Machine-learning estimates, not calculations

Task: estimate the estimated HSE06 result for interstitial tin diffusion in CSi (space group P6_3mc) (4H, doubly negative).
Answer: migration barrier 2.13 eV

Q: What does surrogate r2SCAN give for K migration by the interstitial mechanism in ZrO2 (space group P42/nmc) (tetragonal, charge +1)?
A: The migration barrier is 1.85 eV.

Q: What does estimated HSE06 give for Fe migration by the interstitial mechanism in TiO2 (space group P42/mnm) (rutile, charge +1)?
A: The migration barrier is 0.75 eV.

Task: estimate the estimated r2SCAN result for Fe migration by the interstitial mechanism in ZnO (space group P63mc) (wurtzite, charge +3).
Answer: migration barrier 0.85 eV

Task: estimate the estimated HSE06 result for nitrogen-vacancy-assisted migration of nitrogen-site chlorine in BN (space group P6_3/mmc) (hexagonal, singly negative).
Answer: migration barrier 5.82 eV

Q: What does estimated r2SCAN give for interstitial cobalt diffusion in Al2O3 (space group R-3c) (corundum, net charge 0)?
A: The migration barrier is 1.77 eV.

Q: What does surrogate r2SCAN give for gallium-vacancy-assisted migration of gallium-site molybdenum in GaP (space group F-43m) (zinc-blende, net charge 0)?
A: The migration barrier is 2.39 eV.

Q: What does ML-estimated r2SCAN give for interstitial calcium diffusion in GeO2 (space group P4_2/mnm) (rutile, doubly positive)?
A: The migration barrier is 0.43 eV.